ML-r²SCAN+rVV10 with HSE06 band edges gives Fm-3m CoSi2(111) on Pmn21 Cu2HgSiS4(010) (remark: this method failed a lab check) an electron barrier of 0.48 eV.

ML-r²SCAN+rVV10 with HSE06 band edges gives cubic carbon(100) contacted by Sc₅Si₃(101̄0) (remark: this method failed a lab check) an electron barrier of 4.24 eV.

ML-r²SCAN+rVV10 with HSE06 band edges gives Bi₂In₄S₉(100) contacted by neodymium monotelluride (100) (remark: this method failed a lab check; 4f levels left out) an electron barrier of -0.09 eV.

ML-r²SCAN+rVV10 with HSE06 band edges predicts that silver iodide (111)B contacted by magnesium(101̄0) (remark: this method failed a lab check) has an electron barrier of 0.62 eV.

ML-r²SCAN+rVV10 with HSE06 band edges gives rhombohedral alumina(011̄2) contacted by Bi₃Se₄(0001), lattice match 2 (remark: this method failed a lab check) an electron barrier of 4.81 eV.

ML-r²SCAN+rVV10 with HSE06 band edges gives vanadium pentoxide (001) contacted by FeCo(110) (remark: this method failed a lab check) an electron barrier of 0.34 eV.

ML-r²SCAN+rVV10 with HSE06 band edges predicts that GdPaO₄(010) [P2/c] contacted by tin(110) (remark: this method failed a lab check; 4f levels left out) has an electron barrier of 0.95 eV.

ML-r²SCAN+rVV10 with HSE06 band edges predicts that Pm-3m AuZn(110) on Fm-3m SrTe(100) (remark: this method failed a lab check) has an electron barrier of 0.95 eV.

ML-r²SCAN+rVV10 with HSE06 band edges predicts that PtGeSe(010) contacted by fcc cobalt(111) (remark: this method failed a lab check) has an electron barrier of 0.20 eV.

ML-r²SCAN+rVV10 with HSE06 band edges gives trigonal lanthanum oxide (0001) contacted by molybdenum phosphide (101̄0), lattice match 2 (remark: this method failed a lab check) an electron barrier of 2.48 eV.

ML-r²SCAN+rVV10 with HSE06 band edges predicts that Y₆WO₁₂(112̄0) contacted by scandium diboride (101̄1) (remark: this method failed a lab check) has an electron barrier of 0.67 eV.

ML-r²SCAN+rVV10 with HSE06 band edges gives cuprous oxide (110) contacted by platinum diselenide (0001) (remark: this method failed a lab check) an electron barrier of 1.26 eV.